Estimates for ideal, clean interfaces

dimolybdenum carbide (101) covered by tantalum triselenide (10-1)
functional: surrogate r2SCAN+rVV10
work of separation: 2.15 J/m^2

Im-3m Nb(110) on P4/mmm TiAlN2(001) [rock salt (100)]
functional: surrogate r2SCAN+rVV10
work of separation: 3.18 J/m^2

indium phosphide (111)B covered by actinium dihydride (111)
functional: surrogate r2SCAN+rVV10
remark: this method failed a lab check: work of separation
work of separation: 2 J/m^2

molybdenum digermanide (101) covered by lanthanum bismuthide (100)
functional: surrogate r2SCAN+rVV10
work of separation: 1.59 J/m^2

interface between gallium (010) and lithium fluoride (001)
functional: surrogate r2SCAN+rVV10
remark: this method failed a lab check: a work of adhesion's change between two substrates
work of separation: 0.23 J/m^2

selenium dioxide (100) covered by silica (101) (I-42d)
functional: surrogate r2SCAN+rVV10
work of separation: 1.27 J/m^2

interface between nickel (111) and Ta-terminated tantalum diboride (0001)
functional: surrogate r2SCAN+rVV10
remark: this method has passed no lab check, and failed one on pairs that react
work of separation: 5.34 J/m^2

potassium iodide (100) covered by ZrRh3 (100)
functional: surrogate r2SCAN+rVV10
remark: this method failed a lab check: work of separation
work of separation: 0.79 J/m^2

dysprosium (0001) covered by TaNi2 (112)
functional: surrogate r2SCAN+rVV10
work of separation: 3.89 J/m^2

Nb3Pt (110) covered by LiPb (01-12)
functional: surrogate r2SCAN+rVV10
work of separation: 2.46 J/m^2

RbDyS2 (10-11) covered by Ru2Si (100)
functional: surrogate r2SCAN+rVV10
remark: this method failed a lab check: work of separation
work of separation: 1.49 J/m^2

hexagonal carbon (0001) covered by niobium diantimonide (20-1)
functional: surrogate r2SCAN+rVV10
work of separation: 0.35 J/m^2

ZrMo2 (100) covered by Ir2Si (010)
functional: surrogate r2SCAN+rVV10
work of separation: 4.74 J/m^2

Fm-3m ScSb(100) on P-4m2 HgCdTe2(001) [zincblende (100)]
functional: surrogate r2SCAN+rVV10
remark: this method failed a lab check: work of separation
work of separation: 0.4 J/m^2

copper tantalum sulfide (100) covered by Ba2NF (10-14)
functional: surrogate r2SCAN+rVV10
work of separation: 1.44 J/m^2

indium antimonide (100) covered by silicon (111)
functional: surrogate r2SCAN+rVV10
work of separation: 1.83 J/m^2

Fm-3m Rh(100) on P63/mmc AgAlO2(10-10)
functional: surrogate r2SCAN+rVV10
remark: this method failed a lab check: work of separation
work of separation: 1.85 J/m^2

Zr2Ni (101) covered by diplatinum silicide (112)
functional: surrogate r2SCAN+rVV10
work of separation: 4.04 J/m^2

I41/a CaZnF4(001) on P63mc CdSe(11-20)
functional: surrogate r2SCAN+rVV10
work of separation: 0.48 J/m^2

bismuth telluride (0001) covered by chromium (100)
functional: surrogate r2SCAN+rVV10
remark: this method failed a lab check: work of separation
work of separation: 1.56 J/m^2

sodium bifluoride (01-12) covered by K2PtS2 (001)
functional: surrogate r2SCAN+rVV10
work of separation: 0.25 J/m^2

I-4 ZnAl2Te4(100) on P-1 Nb2Se9(001)
functional: surrogate r2SCAN+rVV10
work of separation: 0.3 J/m^2

Sr2SnS4 (010) covered by tantalum ditelluride (20-1)
functional: surrogate r2SCAN+rVV10
remark: this method failed a lab check: work of separation
work of separation: 0.37 J/m^2

SrNiF6 (11-20) covered by tungsten disilicide (001)
functional: surrogate r2SCAN+rVV10
remark: this method failed a lab check: work of separation
work of separation: 3.78 J/m^2

CsCuO (110) covered by diniobium carbide (201)
functional: surrogate r2SCAN+rVV10
remark: this method failed a lab check: work of separation
work of separation: 1.38 J/m^2

interface between titanium aluminide (101) and CoO-terminated PtCoO2 (01−11)
functional: surrogate r2SCAN+rVV10
remark: this method has passed no lab check, and failed one on pairs that react
work of separation: 3.73 J/m^2

Y3Ge5 (011) covered by Zr3AlN (001)
functional: surrogate r2SCAN+rVV10
work of separation: 2.5 J/m^2

copper aluminum disulfide (101) covered by zinc oxide (11-20)
functional: surrogate r2SCAN+rVV10
work of separation: 1.2 J/m^2

neodymium nitride (100) covered by Ru5Si3 (010)
functional: surrogate r2SCAN+rVV10
remark: this method failed a lab check: work of separation
work of separation: 2.45 J/m^2

iron(II) fluoride (001) covered by lithium tantalate (11-20)
functional: surrogate r2SCAN+rVV10
work of separation: 1.54 J/m^2

P63/mmc AuSn(10-11) on P4/nbm BaAl2Te4(100)
functional: surrogate r2SCAN+rVV10
remark: this method failed a lab check: work of separation
work of separation: 0.45 J/m^2

silver aluminum selenide (110) covered by silver gallium selenide (110)
functional: surrogate r2SCAN+rVV10
work of separation: 0.91 J/m^2